Estimates for ideal, clean interfaces

Task: estimate the ML-predicted r²SCAN+rVV10 result for a film of PtSi(100) on Ni5Ge3(100).
Answer: work per unit area to separate the interface into two free surfaces 3.69 J/m2

Task: estimate the ML-predicted r²SCAN+rVV10 result for a film of Pd3Te2(110) on In(101).
Answer: work per unit area to separate the interface into two free surfaces 1.72 J/m2

Q: What does ML-predicted r²SCAN+rVV10 give for a film of rhombohedral CuAlO2(01-12) on HgCdTe2(001) [zincblende (100)]?
A: The work per unit area to separate the interface into two free surfaces is 0.37 J/m2.

Task: estimate the ML-predicted r²SCAN+rVV10 result for a film of HoMg(100) on CoCr2O4(100) (remark: this method failed a lab check: work of separation).
Answer: work per unit area to separate the interface into two free surfaces 4.5 J/m2